Output of a DFT surrogate for known or invented materials:

[ML-r2SCAN] ordered Mg0.25Zn0.75S (Pmn21): electron DOS effective mass = 0.225 m0
[ML-r2SCAN] CsLiHgS2 (I-4m2): electron DOS effective mass = 0.262 m0
[ML-r²SCAN+rVV10] C4H16Cd2O15S (C2/c): electron DOS effective mass = 0.90 m0
[ML-r²SCAN+rVV10] ThS3 (P21/m): electron DOS effective mass = 1.59 m0
[ML-r²SCAN+rVV10] Ba3SbAs (P21/c): electron DOS effective mass = 0.67 m0
[ML-r2SCAN] YAu2O4 (I41/a): electron DOS effective mass = 6.0 m0
[ML-r2SCAN] Bi4Nb2O11 (P-1): electron DOS effective mass = 4.3 m0
[ML-r²SCAN+rVV10] InSe2 (P-1): electron DOS effective mass = 0.33 m0